Task: estimate the ML-r2SCAN result for Am6Se (Cmmm).
Answer: shear modulus 18.8 GPa

Task: estimate the ML-B3LYP result for ordered Mg₀.₅Cd₁.₅Mn₃SeS₄ (C222₁).
Answer: energy of formation -1.07 eV per atom

Q: What does ML-r2SCAN+rVV10 with HSE06 band edges give for Fm-3m BaTe(100) on Pbcn AlTaO4(010)?
A: The valence offset (film less substrate) is 2.81 eV.

Q: What does ML-r2SCAN+rVV10 with HSE06 band edges give for La substituting for Ba in Ba₈Ac₄U₂ZnAs₁₄ (Cmc2₁) (remark: further charges may be stable)?
A: The transition level above valence band (+1/0) is 0.89 eV.

Q: What does ML-r2SCAN+U give for Sr2MnTiO5 (Ima2)?
A: The mean electron mass is 1.02 electron masses.

Q: What does ML-HSE06 give for Pu3AgSnS7 (P63)?
A: The mean electron mass is 9.6 electron masses.

Task: estimate the ML model of a learned potential result for amorphous Sb21As19Se60.
Answer: density 4.76 g/cm³

Q: What does ML-r2SCAN give for CaRh2Ga3 (Cmcm)?
A: The shear modulus is 40.6 GPa.

Task: estimate the ML-r2SCAN with HSE06 band edges result for Mo substituting for vanadium in Cu₃VSe₄ (P-43m) (in the growth that favours it most) (remark: further charges may be stable).
Answer: formation energy with Fermi level in mid gap 0.27 eV

Q: What does ML-r2SCAN give for the Al(Se) alloy at 400 K?
A: The free energy of segregation to grain boundaries is -0.94 eV.

Task: estimate the ML-r2SCAN with hybrid band edges result for a-Nd₀.₇Al₀.₃O₁.₀₉N₀.₂₇ on GaN (remark: a learned potential made the glass; this method failed a lab check; 4f levels left out).
Answer: electron barrier 1.28 eV

Task: estimate the ML-r2SCAN+rVV10 with HSE06 band edges result for Cu(111) on HfGeO₄(001).
Answer: electron barrier 1.78 eV

Task: estimate the ML-r2SCAN result for Li₂Sc₂GaPt₃C₇ (Cm).
Answer: shear modulus 67 GPa

Task: estimate the ML-r2SCAN result for amorphous Zn₀.₄₁P₀.₃Ba₀.₁₆Y₀.₁₃O₁.₅₁₅ (remark: a learned potential made the glass).
Answer: static dielectric constant 10.9

Task: estimate the ML-HSE06+SOC result for the Al₀.₃₁₂₅Ga₀.₆₈₇₅As₀.₇₅P₀.₂₅/In₀.₃₇₅Al₀.₆₂₅P interface, (110) orientation, at the in-plane lattice constant of AlAs₀.₂₅Sb₀.₇₅ (remark: this method failed a lab check).
Answer: hole barrier from the first layer into the second 0.46 eV

Q: What does ML-r2SCAN+rVV10 give for I4/mmm MoSi2(001) on Fm-3m NiSi2(111) (remark: this method failed a lab check)?
A: The work of separation is 2.49 J/m².